Predictions of a model fitted to DFT for known or invented materials (not calculations)

With ML-r2SCAN+rVV10, we obtain for the Al$_{2}$O$_{3}$(0001) (corundum structure)–Y(0001) interface a spacing of 1.96 Å. With ML-r2SCAN+rVV10, we obtain for the W$_{2}$C(101) (ζ-Fe2N type)–Ta(110) interface (remark: this method failed a lab check) a work of adhesion (at most twice the metal's surface energy) of 5.2 J/m². Calculations on RbKPdS2 (space group Imm2) with ML-r2SCAN + SOC yield a r2SCAN gap with the coupling of 1.31 eV. With ML-r2SCAN meta-GGA, we obtain for YbNb (space group Pm-3m, no. 221) an elastic constant (C12) of 54 GPa.